TlBi₂In₃S₉ [No. 11], Va_{S} center
functional: ML-HSE
remark: further charges may be stable
(0/-) acceptor level above the valence band: 1.68 eV

ordered AgBSe₁.₅S₀.₅ [No. 5], Va_{S} center
functional: ML-HSE
remark: further charges may be stable
(0/-) acceptor level above the valence band: 1.58 eV

Ba₂SrTeO₆ [No. 148], Li_{Sr} center
functional: ML-HSE
remark: further charges may be stable
(0/-) acceptor level above the valence band: 0.67 eV

K₂GeSe₃ [No. 2], N_{Se} center
functional: ML-HSE
remark: further charges may be stable
(0/-) acceptor level above the valence band: 1.15 eV

Cu₂HgGeSeS₃ [No. 8], N_{Se} center
functional: ML-DD-RSH-CAM
remark: further charges may be stable
(0/-) acceptor level above the valence band: 0.67 eV

aluminium oxide [No. 148], Ir_{O} center
functional: ML-r2SCAN with HSE06 band edges
remark: further charges may be stable
(0/-) acceptor level above the valence band: 4.49 eV

BaAu2O4 [I41/a], N on O's site
functional: ML-HSE
remark: further charges may be stable
(0/-) acceptor level above the valence band: 2.44 eV

SrLaMnSnO₆ [No. 1], Mn_{Sn} center
functional: ML-r2SCAN with HSE06 band edges
remark: further charges may be stable
(0/-) acceptor level above the valence band: 1.67 eV

SiSeS [No. 14], N_{Se} center
functional: ML-HSE
remark: further charges may be stable
(0/-) acceptor level above the valence band: 0.94 eV

BaGaAlTe4 [P4/nbm], Cr on Ga's site
functional: ML-r2SCAN+rVV10 with HSE06 band edges
remark: further charges may be stable
(0/-) acceptor level above the valence band: 1.15 eV

magnesium silicon nitride [No. 33], C_{N} center
functional: ML-r2SCAN with HSE06 band edges
remark: further charges may be stable
(0/-) acceptor level above the valence band: 2.10 eV

Sr₄In₂Te₂Se₅ [No. 127], In_{Sr} center
functional: ML-r2SCAN+rVV10 with HSE06 band edges
remark: further charges may be stable
(0/-) acceptor level above the valence band: 1.10 eV

BaCaSi [No. 62], Va_{Ca} center
functional: ML-HSE
remark: further charges may be stable
(0/-) acceptor level above the valence band: 0.10 eV

Ca3HfO5 [Pbca], N on O's site
functional: ML-r2SCAN with HSE06 band edges
remark: further charges may be stable
(0/-) acceptor level above the valence band: 2.12 eV

KCoIrS3 [P21/m], K vacancy
functional: ML-HSE
remark: further charges may be stable
(0/-) acceptor level above the valence band: 0.20 eV

calcium orthosilicate [No. 62], Cr_{Si} center
functional: ML-HSE
remark: further charges may be stable
(0/-) acceptor level above the valence band: 4.25 eV

TlCdHfF₇ [No. 63], Va_{F} center
functional: ML-r2SCAN with HSE06 band edges
remark: further charges may be stable
(0/-) acceptor level above the valence band: 5.06 eV

K₂Ca₆Sr₄O₁₅ [No. 13], Va_{Ca} center
functional: ML-HSE
remark: further charges may be stable
(0/-) acceptor level above the valence band: 0.83 eV

germanium [No. 194], Ti_{Ge} center
functional: ML-HSE
remark: further charges may be stable
(0/-) acceptor level above the valence band: 0.32 eV

BaSi4O9 [P321], Fe on Si's site
functional: ML-r2SCAN with HSE06 band edges
remark: further charges may be stable
(0/-) acceptor level above the valence band: 2.18 eV

Li₇Ge₂B₃O₁₂ [No. 82], S_{Li} center
functional: ML-r2SCAN with HSE06 band edges
remark: further charges may be stable
(0/-) acceptor level above the valence band: 3.97 eV

Ba₂V₂CoNiO₉ [No. 2], Va_{O} center
functional: ML-HSE
remark: further charges may be stable
(0/-) acceptor level above the valence band: 3.48 eV

AlGaTe3 [Pnnm], interstitial Al
functional: ML-r2SCAN+rVV10 with HSE06 band edges
remark: further charges may be stable
(0/-) acceptor level above the valence band: 1.53 eV

Mg₂MoO₅ [No. 12], O_{Mo} center
functional: ML-HSE
remark: further charges may be stable
(0/-) acceptor level above the valence band: 2.47 eV